Estimates for ideal, clean interfaces

At the estimated r2SCAN+rVV10 level, a tetragonal CuAu(101)/tetragonal GeO2(110) stack (remark: this method failed a lab check: work of separation) shows an ideal work of separation of 0.92 J/m^2. According to estimated r2SCAN+rVV10, a tetragonal LaCuOSe(101)/hexagonal ZnO(10-10) stack has an ideal work of separation of 1.05 J/m^2. At the estimated r2SCAN+rVV10 level, a rhombohedral CuAlO2(01-12)/orthorhombic SrHfO3(010) stack shows an ideal work of separation of 1.77 J/m^2. At the estimated r2SCAN+rVV10 level, P63/mmc Tb(0001) on P63/mmc NiSb(10-11) shows an ideal work of separation of 3.37 J/m^2. At the estimated r2SCAN+rVV10 level, a hexagonal Nb2AlC(0001)/hexagonal Nb2GaC(0001) stack shows an ideal work of separation of 5.78 J/m^2. At the estimated r2SCAN+rVV10 level, a CuAu-type NbIr(100)/cubic PbS(100) stack (remark: this method failed a lab check: work of separation) shows an ideal work of separation of 2.38 J/m^2. At the estimated r2SCAN+rVV10 level, Ni(001) on LaScO3(001) (orthorhombic perovskite structure) (remark: this method failed a lab check: a work of adhesion's change between two substrates) shows an ideal work of separation of 1.84 J/m^2. At the estimated r2SCAN+rVV10 level, a rhombohedral KLaTe2(10-14)/hexagonal BaAgSb(10-10) stack shows an ideal work of separation of 0.7 J/m^2. At the estimated r2SCAN+rVV10 level, a cubic LaRu2(111)/tetragonal HgCdTe2(001) [zincblende (100)] stack (remark: this method failed a lab check: work of separation) shows an ideal work of separation of 2 J/m^2. At the estimated r2SCAN+rVV10 level, the interface between Sc(0001) and WSi2(001) (remark: this method has passed no lab check, and failed one on pairs that react) shows an ideal work of separation of 3.97 J/m^2. At the estimated r2SCAN+rVV10 level, P6/mmm SrPd5(10-10) on Fm-3m RbF(100) (remark: this method failed a lab check: work of separation) shows an ideal work of separation of 0.46 J/m^2. According to estimated r2SCAN+rVV10, a face-centered cubic Pt(100)/orthorhombic FeSe2(001) stack (remark: this method failed a lab check: work of separation) has an ideal work of separation of 2.71 J/m^2. According to estimated r2SCAN+rVV10, Ti(0001) on TiO2(110) (rutile structure) (remark: this method failed a lab check: a work of adhesion's change between two substrates) has an ideal work of separation of 3.76 J/m^2. At the estimated r2SCAN+rVV10 level, a MAX-phase V2GaC(0001)/hexagonal Ti(10-11) stack shows an ideal work of separation of 4.85 J/m^2. According to estimated r2SCAN+rVV10, a Mn5Si3-type Ti5Si3(10-11)/C-type Lu2Si2O7(010) stack (remark: this method failed a lab check: work of separation) has an ideal work of separation of 2.44 J/m^2. According to estimated r2SCAN+rVV10, Fm-3m LaH2(111) on P6/mmm LaZn5(10-10) has an ideal work of separation of 1.61 J/m^2. According to estimated r2SCAN+rVV10, a TiAl3-type NbGa3(101)/ε-GaSe(0001) stack (remark: this method failed a lab check: work of separation) has an ideal work of separation of 0.49 J/m^2. At the estimated r2SCAN+rVV10 level, a D019 Ti3Al(0001)/cubic LiZn(111) stack shows an ideal work of separation of 2.1 J/m^2. According to estimated r2SCAN+rVV10, Cmcm DyCl3(021) on I41/amd TiO2(101) has an ideal work of separation of 0.49 J/m^2. According to estimated r2SCAN+rVV10, R-3c InF3(0001) on P6322 BaAl2O4(0001) has an ideal work of separation of 1.4 J/m^2. At the estimated r2SCAN+rVV10 level, P4/mmm CuAu(110) on P21/m TaS3(10-2) shows an ideal work of separation of 0.8 J/m^2. According to estimated r2SCAN+rVV10, I4/mcm AgAuF4(112) on Pnma YCuS2(001) has an ideal work of separation of 0.84 J/m^2. At the estimated r2SCAN+rVV10 level, a hexagonal PtSn(10-11)/trigonal BaMg2As2(0001) stack (remark: this method failed a lab check: work of separation) shows an ideal work of separation of 1.81 J/m^2. At the estimated r2SCAN+rVV10 level, P-4m2 InGaSb2(100) [zincblende (110)] on Fm-3m K2S(110) shows an ideal work of separation of 0.47 J/m^2. At the estimated r2SCAN+rVV10 level, I-42d AgAlTe2(101) on P-421m BaSe3(100) shows an ideal work of separation of 0.35 J/m^2. At the estimated r2SCAN+rVV10 level, a rhombohedral CuAlO2(01-12)/cubic Ge(110) stack shows an ideal work of separation of 0.69 J/m^2. At the estimated r2SCAN+rVV10 level, a rhombohedral B(10-11)/cubic Li2Se(111) stack shows an ideal work of separation of 1.07 J/m^2. At the estimated r2SCAN+rVV10 level, a rock-salt NbN(100)/α-Co2Si(101) stack shows an ideal work of separation of 3.27 J/m^2. According to estimated r2SCAN+rVV10, a monoclinic MgV2O6(001)/orthorhombic KAuO2(001) stack has an ideal work of separation of 0.33 J/m^2. At the estimated r2SCAN+rVV10 level, a γ-Ni(100)/tetragonal TiGa3(112) stack shows an ideal work of separation of 4 J/m^2. At the estimated r2SCAN+rVV10 level, a monoclinic CoGe(100)/bct In(110) stack shows an ideal work of separation of 1.89 J/m^2. At the estimated r2SCAN+rVV10 level, Pt3Sn(111) on O-ended PtCoO2(0001) (delafossite structure) (remark: this method has passed no lab check, and failed one on pairs that react) shows an ideal work of separation of 2.72 J/m^2.